formula & symmetry & system & functional & remark & result \\
\hline
Mg21Mo4Pd8Pt3 & Immm & - & ML-r²SCAN & - & volume-normalised absorption cross-section of a small spherical particle in water over 700–1350 nm 4.51 μm²/μm³ \\
BaCsMnO4 & Pnma & - & ML-r2SCAN+U shifted to the HSE06 gap & - & photon energy hν at the 10 per micron onset of direct absorption 3.97 eV \\
CdBF4 & Pnma & - & ML-r²SCAN & - & infrared intensity sum 2482 km/mol \\
HfIn3Ag7Bi4Pd5 & C2/m & - & ML-r²SCAN & - & reflectivity (550 nm) 63.4 % \\
LiTiZnGa & Pmm2 & - & ML-r²SCAN & - & unscreened Drude plasma frequency ħω_p 3.01 eV \\
K2SCl6 & P21/c & - & ML-HSE & - & predicted band gap including spin-orbit coupling 3.09 eV \\
MgSeO3 & Pnma & N on O's site & ML-HSE & further charges may be stable & (+/0) defect level below the bottom of the conduction band 5.05 eV \\
Ba26ScO26N & I4mm & - & ML-r²SCAN & - & stiffness matrix element C33 115 GPa \\
Li2BeSiSe4 & I-4 & - & ML-DD-r2SCANH with spin-orbit coupling & - & DD-r2SCANH minimum direct gap minus fundamental gap 0.032 eV \\
Au3TcO3F3 & R3 & - & ML-r2SCAN shifted to the HSE06 gap & - & n⊥c (λ = 589 nm) 3.06 \\
Pd4BiSb2As & P2/m & - & ML-r2SCAN+rVV10 & - & solar absorptance of an opaque sample 25.5 % \\
CaYZn2IrPt & Pnma & - & ML-r²SCAN & - & reflectivity (550 nm) 55.2 % \\